Learned estimates of DFT results for materials that may not exist (not simulated directly):

Compound	Space group	Case	Method	Remark	Result
Sc4MgRhGa2	R-3m	-	ML-DFT (r2SCAN)	-	ω_p 2.88 eV
Al3Se	Pm-3n, no. 223	(210) facet	ML-DFT (r2SCAN)	-	workfunction 4.11 eV
Bi2(SeO3)2(SeO4)	C2/c	F on O's site	ML-r2SCAN with HSE06 band edges	further charges may be stable	transition level ε(0/+1) measured from the VBM 2.45 eV
film of TiAl(101) on Ti-terminated Ti3SiC2(0001)	-	-	ML-r2SCAN+rVV10	this method failed a lab check	ideal work of separation (W_sep) 4.10 J/m2
SrAl2Te2SeS	R3m	-	ML-hybrid DFT (HSE06)	-	predicted bandgap 2.61 eV
CuPr2Sn4	Pnma, no. 62	-	ML-DFT (r2SCAN)	-	formation energy from the elements -0.61 eV atom⁻¹
AlO(NO3)	Cmme	Mn on Al's site	ML-r2SCAN with HSE06 band edges	further charges may be stable	transition level ε(-1/0) measured from the VBM 3.54 eV
amorphous Ta2O5–Sc2O3–HfO2 (50.4 mol% Ta2O5, 20.5 mol% Sc2O3, 29.1 mol% HfO2)	-	-	ML-r2SCAN with HSE06's shift	a learned potential made the glass; this method failed a lab check	predicted Tauc gap 4.81 eV
TiIr3 on a ZnO(000-1) substrate	-	-	ML-r2SCAN with HSE06 band edges	this method failed a lab check	Schottky barrier to the conduction band 0.35 eV
As5Ge3La6Sn2Ti4	P31m, no. 157	-	ML-DFT (r2SCAN)	-	predicted bandgap 0.00 eV
amorphous In2O3-ZnO-SnO2 (molar ratio 38.9:36.1:25)	-	-	ML-r2SCAN+rVV10	a learned potential made the glass	elastic modulus 109 GPa
Cl4EuTl2	I4/mmm, no. 139	-	ML-r2SCAN+rVV10	-	CBM effective mass 0.47 m₀
Ga2La6Ni2O7S7	P63, no. 173	Ga and Ni on each other's sites, charge: 0	ML-DFT (r2SCAN)	-	E_f (close antisite pair) 1.16 eV
amorphous Ge12Se65Te23	-	-	ML-r2SCAN+rVV10	a learned potential made the glass	energy of formation -0.01 eV atom⁻¹
As6Au3Cs4K9Rb2	P31m, no. 157	-	ML-DFT (r2SCAN)	-	effective mass of holes 4.3 m₀
wurtzite-stannite Cu2S4SnZn	-	Al_Zn defect, in the growth that favours it most	ML-r2SCAN with HSE06 band edges	further charges may be stable	energy of defect formation with the Fermi level at the gap centre 0.48 eV